Machine-learning estimates, not calculations

| formula | method | remark | work of separation [J m-2] |
|---|---|---|---|
| Mo2C (010) (Pbcn) deposited on Zr3AlN (010) (Cmcm) | estimated r2SCAN+rVV10 | - | 4.3 |
| V3Sn (110) (Pm-3n) deposited on Gd2BiO2 (101) (I4/mmm) | estimated r2SCAN+rVV10 | - | 3.1 |
| ThNi2 (0001) (P6/mmm) deposited on Nd2O2Se (0001) (P-3m1) | estimated r2SCAN+rVV10 | this method failed a lab check: work of separation | 2 |
| MnAl (201) (P4/mmm) deposited on Li (110) (Im-3m) | estimated r2SCAN+rVV10 | - | 1.9 |
| PdHg (111) (P4/mmm) deposited on TbHg (100) (Pm-3m) | estimated r2SCAN+rVV10 | - | 3.2 |
| P4/nmm BaZrN2(001) on I4/mmm Ba2ZrO4(001) | estimated r2SCAN+rVV10 | - | 1.5 |
| Ba2Nb5O9 (001) (P4/mmm) deposited on FePd (001) (P4/mmm) | estimated r2SCAN+rVV10 | - | 2.9 |
| V3Sb (110) (Pm-3n) deposited on SrTiO3 (110) (Pm-3m) | estimated r2SCAN+rVV10 | this method failed a lab check: work of separation | 2.6 |
| P4/mbm YB4(100) on I41/amd Sn(110) | estimated r2SCAN+rVV10 | - | 2.1 |
| Nb5Te4 (110) (I4/m) deposited on TiW (100) (Fd-3m) [bcc (100)] | estimated r2SCAN+rVV10 | - | 2 |
| BN (0001) (P63/mmc) deposited on ThCl4 (100) (I41/amd) | estimated r2SCAN+rVV10 | - | 0.2 |
| CuAl2 (101) (I4/mcm) deposited on Co (100) (Fm-3m) | estimated r2SCAN+rVV10 | - | 3.7 |
| VRh3 (110) (Pm-3m) deposited on SiC (110) (F-43m) | estimated r2SCAN+rVV10 | this method failed a lab check: work of separation | 3.8 |
| Fm-3m DyH2(110) on Pmmn TaNi3(010) | estimated r2SCAN+rVV10 | - | 3 |
| YB4 (100) (P4/mbm) deposited on NbIr3 (110) (Pm-3m) | estimated r2SCAN+rVV10 | - | 4.4 |
| Sn (100) (I41/amd) deposited on PdCoO2 (0001) (R-3m) | estimated r2SCAN+rVV10 | - | 3.8 |
| Pm-3m RuAl(110) on Pm-3m NbRh3(100) | estimated r2SCAN+rVV10 | - | 5 |
| Pm-3m Mg3NF3(100) on Ima2 Sr2In2O5(100) | estimated r2SCAN+rVV10 | - | 1.4 |
| Cr5B3 (001) (I4/mcm) deposited on ZrSe3 (001) (P21/m) | estimated r2SCAN+rVV10 | this method failed a lab check: work of separation | 3.3 |
| PdGa (110) (P213) deposited on Ba3As14 (010) (P21/c) | estimated r2SCAN+rVV10 | this method failed a lab check: work of separation | 1.1 |
| Fddd TiSi2(001) on P63mc CuI(0001)B | estimated r2SCAN+rVV10 | this method failed a lab check: work of separation | 1.1 |
| Sr (001) deposited on baddeleyite-structured ZrO2 (111) | estimated r2SCAN+rVV10 | this method failed a lab check: a work of adhesion's change between two substrates | 0.8 |
| Zr(0001) on SrMoO4(112) (scheelite structure) | estimated r2SCAN+rVV10 | this method failed a lab check: a work of adhesion's change between two substrates | 2.5 |
| Fm-3m VH2(110) on I-42d CdSnP2(110) | estimated r2SCAN+rVV10 | this method failed a lab check: work of separation | 1.7 |